melt-quenched amorphous TeSe (atomic ratio Te:Se = 40:60) by ML-r²SCAN+rVV10 (remark: a learned potential made the glass) => formation energy 0.10 eV atom⁻¹
monolayer SnSe on Mo(100) by ML-r²SCAN+rVV10 with HSE06 band edges (remark: this method failed a lab check) => Ec − EF at the interface 0.64 eV
α-Ga2O3 (0001) contacted by ZrGe2 by ML-r²SCAN with HSE06 band edges (remark: this method failed a lab check) => Ec − EF at the interface 0.43 eV
CoNaS3Ti (space group P2_1/m) by ML-HSE06 hybrid DFT => predicted bandgap 0.94 eV
Y in hcp Co at 450 K by ML-r2SCAN meta-GGA => Gibbs free energy of grain boundary segregation -1.39 eV
a-Fe–Nb–P (60 at.% Fe, 22 at.% Nb and 18 at.% P) by ML-r2SCAN meta-GGA (remark: a learned potential made the glass; the modulus is about 15% above a fully relaxed glass's) => E 151 GPa
ClCo4Ge6(112) slab (space group I-42m) by ML-RPBE => ΔE_O (RPBE) 0.42 eV
AlAs (110) contacted by MgRh by ML-r2SCAN meta-GGA => interface energy 0.26 J/m²
Sc2CoAl (space group P4/mmm) by ML-r2SCAN meta-GGA => predicted bandgap 0.00 eV
Au2InPd6 (space group C2/m) by ML-r2SCAN meta-GGA => bulk modulus 168 GPa
Ba3Br16K2Sr4 (space group R32) by ML-GW (G0W0 from HSE06) => predicted bandgap 7.47 eV
Ga6InZn2 (space group C2/m) by ML-r2SCAN meta-GGA => E_f 0.11 eV atom⁻¹
Au2MgPd (space group P4mm) by ML-r2SCAN meta-GGA => intraband plasma frequency 6.90 eV
Al2Mg4S11Si2 (space group C2) by ML-r²SCAN+rVV10 => mean κ_lat at 300 K with no phonon–isotope scattering (r2SCAN phonon BTE) 3.9 W m-1 K-1
Hf2O6RbY (space group C2/m), N_Rb by ML-HSE06 hybrid DFT (remark: further charges may be stable) => donor level (1+/0) above Ev 1.99 eV
C11H8Br3HgN3O(11-1) slab (space group C2/m) by ML-r2SCAN meta-GGA => E_vac − E_VBM 6.28 eV
TlI (010) (Cmcm)/BeSe (110) (F-43m) interface by ML-r²SCAN+rVV10 (remark: this method failed a lab check) => work of separation 0.21 J/m²
amorphous Zn75Au25 oxide by ML-r²SCAN with HSE06's shift (remark: a learned potential made the glass; this method failed a lab check) => predicted Tauc gap 2.44 eV
AlAs (110) contacted by W5Si3 by ML-r²SCAN with HSE06 band edges (remark: this method failed a lab check) => Ec − EF at the interface 0.81 eV
Co(VO)2(PO4)2·4H2O (space group P-1) by ML-r²SCAN+U (remark: without LO-TO splitting) => highest phonon wavenumber at q = 0 (without LO–TO splitting) 3670 cm-1
BeCu2O12Ru3 (space group Cmmm) by ML-r2SCAN meta-GGA => E_f -1.01 eV atom⁻¹
As2PdTi6 (space group P-62m) by ML-r2SCAN meta-GGA => modulus of elasticity in shear 73 GPa
P-3m1 MgBr2(0001) on P42/nmc ZrO2(101) by ML-r²SCAN+rVV10 with HSE06 band edges => valence band offset of the film with respect to the substrate 0.08 eV
O8OsS2Tl (space group C2/m), F_O by ML-r²SCAN with HSE06 band edges (remark: further charges may be stable) => acceptor level (0/1-) above Ev 1.69 eV
MgPt2Sc (space group P4/mmm), V_Sc^×, Sc-rich by ML-r2SCAN meta-GGA => defect formation energy 3.41 eV
Ho2Hg3Pb3 (space group Pmmm) by ML-r2SCAN meta-GGA => plasma energy ħω_p (r2SCAN) 5.76 eV
Al3Ga9O4 (space group Fmmm) by ML-r2SCAN meta-GGA => electron-phonon resistivity at 300 K 35.0 μΩ·cm
Au(111) on BaWO4(001) (scheelite structure) by ML-r²SCAN+rVV10 (remark: this method failed a lab check) => work of separation 0.47 J/m²
LaScO3 (space group R-3c) by ML-r²SCANh => low-frequency dielectric constant 39.0
Ba6P3Rb5Sb9Sn (space group P2_1/c), temperature: 300 by ML-r²SCAN+rVV10 => mean κ_lat at 300 K with no phonon–isotope scattering (r2SCAN phonon BTE) 0.45 W m-1 K-1
O4ScSrY (space group Pnma), Na_i by an ML model of the study of a defect (r²SCAN, against HSE06's band edges, with one trapped carrier's self-interaction removed) (remark: further charges may be stable) => formation energy of the defect with the Fermi level at mid-gap, under growth conditions that favour it 1.85 eV
Hg0.6875Zn0.3125S/Al0.1875Ga0.8125As on GaAs(001) by ML-HSE06 with spin–orbit coupling (remark: this method failed a lab check) => valence band offset of the first layer with respect to the second layer -0.65 eV